Surrogate-model predictions

Cu2O (Pn-3m), C on Cu's site next to Li on Cu's site / surrogate DFT-HSE06 (remark: shallow levels aren't counted) / charge-state transition level (−1/0) under the CBM 0.3 eV
CaF2 (Fm-3m), N on F's site next to a vacancy of F / ML-predicted DFT-HSE06 (remark: shallow levels aren't counted) / charge-state transition level (+1/+2) referenced to the VBM 2.56 eV
beta-Si3N4 (P63/m), Al on Si's site next to Al on Si's site / ML-estimated DFT-HSE06 (remark: shallow levels aren't counted) / charge-state transition level (−2/−1) referenced to the VBM 1.58 eV
HfO2 (Pca21), As migration by the vacancy mechanism, polar orthorhombic, on O's site, paired with a vacancy of O, charge -1 / surrogate DFT-r2SCAN / migration barrier 2.98 eV
c-boron nitride, Zr substituting for B next to a Ni interstitial / estimated DFT-HSE06 (remark: shallow levels aren't counted) / charge-state transition level (0/+1) referenced to the VBM 4.04 eV
zinc-blende gallium arsenide (F-43m, no. 216), Se substituting for As next to a Na interstitial / estimated DFT-HSE06 / complex binding energy for neutral pair from neutral constituents (energy released on pairing) -0.06 eV
HZO (Pc, no. 7), B substituting for Hf next to N substituting for O, an ordered alloy / ML-predicted DFT-HSE06 (remark: shallow levels aren't counted) / charge-state transition level (+2/+3) referenced to the VBM 2 eV
α-alumina (R-3c, no. 167), C substituting for O next to S substituting for O / surrogate DFT-HSE06 / complex binding energy for (C_O–S_O)^{••••} formed from C_O^{•••} + S_O^{•} (energy released on pairing) 1.7 eV
bixbyite indium oxide, Al substituting for In next to Ta substituting for In / estimated DFT-HSE06 / complex binding energy for (Al_In–Ta_In)^{••} formed from Al_In^{×} + Ta_In^{••} (energy released on pairing) 0.11 eV
2H-tungsten diselenide, In substituting for W next to the Se vacancy / ML-DFT-HSE06 / complex binding energy for (In_W–V_Se)′′ formed from In_W′′ + V_Se^{×} (energy released on pairing) 0.59 eV
4H-SiC (P63mc), Mg on Si's site next to Mn on Si's site / ML-estimated DFT-HSE06 / complex binding energy for (Mg_Si–Mn_Si)^{•} formed from Mg_Si^{×} + Mn_Si^{•} (energy released on pairing) 0.47 eV
cubic ceria, Al substituting for Ce next to Si substituting for Ce / surrogate DFT-HSE06 / complex binding energy for (Al_Ce–Si_Ce)^{×} formed from Al_Ce^{×} + Si_Ce^{×} (energy released on pairing) 0.58 eV
aluminum nitride (P63mc, no. 186), vacancy-assisted diffusion of substitutional Sr on Al sites, wurtzite, 4- charge state / ML-DFT-HSE06 / migration barrier 2.92 eV
zinc telluride (F-43m, no. 216), vacancy-assisted diffusion of substitutional C on Te sites, zinc-blende, neutral charge state / surrogate DFT-HSE06 / migration barrier 1.99 eV
anatase titanium dioxide, Fe substituting for Ti next to W substituting for Ti / ML-estimated DFT-HSE06 (remark: shallow levels aren't counted) / charge-state transition level (+2/+3) referenced to the VBM 0.87 eV
diamond-cubic germanium (Fd-3m, no. 227), substitutional S dopant next to a substitutional Te dopant / surrogate DFT-HSE06 / complex binding energy for neutral pair from neutral constituents (energy released on pairing) 1.67 eV